Surrogate-model predictions

* SiC (P63mc), lithium migration by the vacancy mechanism, 4H, on C's site, paired with a vacancy of C, charge +1: ML-estimated r2SCAN migration barrier 4.52 eV
* rutile TiO2, Cl(i) [+3]: estimated HSE06 diffusion barrier 1.23 eV
* CoSi2 (Fm-3m), vacancy-assisted Pt on Si sites (with V_Si), fluorite-type: ML-estimated r2SCAN energy barrier for diffusion (excluding formation) 1.91 eV
* BAs (F-43m), interstitial I diffusion, zinc-blende, charge +1: ML-estimated r2SCAN migration barrier 1.92 eV
* MoS2 (P63/mmc), Sb on interstitial sites in charge state +1, bulk 2H: ML-r2SCAN migration barrier 0.9 eV
* C, interstitial Se atoms, q = +2, diamond-cubic: estimated HSE06 hopping barrier for long-range diffusion 4.81 eV
* Si2N2O (Cmc21), S hopping via vacancies, orthorhombic, on N's site, paired with a vacancy of N, charge +4: ML-predicted r2SCAN migration barrier 3.56 eV
* wurtzite BeO, Hf on the Be site paired with a Be vacancy [0]: ML-r2SCAN activation energy for migration 2.51 eV